Note: every value here is a machine-learned estimate of the named method's result; none was calculated or measured. Some random noise has been added.

The entry for the Mg–C complex (MgHf–CO) in HfSiO4 (I41/amd) records the estimated HSE06 binding energy (positive if they attract) (between neutral defects) as 3.2 eV.
The estimated HSE06 result for the E_bind for neutral pair from neutral constituents (energy released on pairing) of interstitial Sc next to Pd replacing Zr in HfZrO₄ (hafnium zirconate) (Pc, ordered alloy structure) is about 7.5 eV.
Modelling an interstitial Zn atom next to an interstitial N atom in monoclinic HfZrO₄ (Pc, atomically ordered alloy) with estimated HSE06, one finds that the complex binding energy (energy cost of separating the pair) for neutral defects is 4.36 eV.
Question: For a Nb dopant on a Si site paired with a Zn dopant on a Si site in β-silicon nitride (P6$_{3}$/m, No. 176), what is the E$_{bind}$ for neutral pair from neutral constituents (energy released on pairing) in estimated HSE06? Answer: 4.7 eV.
Our estimated HSE06 estimate of the pair binding energy for neutral pair from neutral constituents (positive means attraction) for a pair made of a vacancy on the silicon sublattice and silver incorporated on the silicon sublattice (V_{Si}–Ag_{Si}) in zircon (ZrSiO4) is 0.9 eV.
For a complex of bromine replacing oxygen and bromine replacing oxygen in rutile TiO2 (P42/mnm), we find the estimated HSE06 E_bind (positive if bound) for neutral pair from neutral constituents to be about -0.2 eV.
What does estimated HSE06 give for the binding energy E<sub>b</sub> for neutral pair from neutral constituents (energy cost of separating the pair) of a pair made of a vanadium-on-Mg substitution and Hf in an interstitial position in B1 MgO? about 4.3 eV.
The table lists the estimated HSE06 pairing energy (neutral pair from neutral constituents, positive means attraction) for S substituting for Te next to the N interstitial in zinc-blende cadmium telluride (F-43m) as 0.84 eV.
Evaluating the binding energy (positive if they attract) (between neutral defects) for As on N's site next to Bi on Ga's site in wurtzite GaN (P63mc) with estimated HSE06 gives 0.64 eV.
